Surrogate-model predictions

low quartz (SiO2), extra Cr atom between lattice sites next to an extra O atom between lattice sites / ML-predicted HSE06 / binding energy associated with Cr_i(+2) + O_i(0) → Cr_i–O_i(+2): 1.04 eV
diamond (C), Ag replacing a C atom next to a Si atom occupying a C site / ML-predicted HSE06 (remark: shallow levels aren't counted) / transition level above valence band (-2/-3): 5.22 eV
wurtzite GaN, B on Ga's site next to B on Ga's site / ML-estimated HSE06 (remark: shallow levels aren't counted) / (+1/0) level measured from the valence band maximum: 0.6 eV
diamond-cubic Ge (Fd-3m), 1NN complex of Sb occupying one Ge site with substitutional Ga on the Ge site / ML-estimated HSE06 / pair binding energy for a Fermi level at the conduction band's bottom: 0.44 eV
hexagonal La2O3, Ag replacing a La atom next to substitutional Sn on the La sublattice / estimated HSE06 (remark: shallow levels aren't counted) / -3/-5 level, VBM-referenced: 5.07 eV
wurtzite AlN, Hf occupying one Al site as a nearest neighbour of the Ga_N substitutional defect / ML-estimated HSE06 / complex binding energy, Ga_N(+2) + Hf_Al(+1) → Ga_N–Hf_Al(+3): -0.51 eV
cuprite Cu2O (Pn-3m), diffusion of interstitial vanadium, q=+3 / ML-HSE06 / migration barrier: 0.8 eV
zinc-blende CdTe (F-43m), first-neighbour pair formed by the Li_i defect and substitutional As on the Cd site / ML-estimated HSE06 (remark: shallow levels aren't counted) / transition level above valence band (+2/0): 0.75 eV
SiGe, ordered as zinc blende (the real alloy is random), P on the Si sublattice with the Ba-on-Ge substitution as its nearest neighbour / ML-HSE06 / binding energy (Fermi level at mid-gap): 0.97 eV
cassiterite (SnO2), Lu on Sn's site next to W on Sn's site / ML-predicted HSE06 / binding energy of the pair in charge state 0: 0.73 eV
bixbyite Sc2O3, first-neighbour pair formed by P occupying one O site and Li at an interstitial site / estimated HSE06 / binding energy (positive if they attract) (P_O(-1) + Li_i(+1) → P_O–Li_i(0)): 0.58 eV
zinc-blende GaAs, Sn_Ga substitution beside Nb at a Ga site / ML-HSE06 / binding energy at E_F = the valence band's top: -0.55 eV
h-BN, sodium on the boron site next to a hydrogen interstitial / ML-estimated HSE06 / binding energy (positive if they attract) (between neutral defects): 5.48 eV
monoclinic Ga2O3, Si at an O site next to Sn at a Ga site / ML-HSE06 (remark: shallow levels aren't counted) / 0/-1 level, VBM-referenced: 3.08 eV
4H-SiC, Na interstitial as a nearest neighbour of Sn at a site normally held by C / ML-predicted HSE06 / binding energy, neutral complex from neutral partners: 0.38 eV
ZnTe (F-43m), migration of interstitial Ge, zinc-blende, charge 0 / estimated r2SCAN / activation energy for migration: 0.56 eV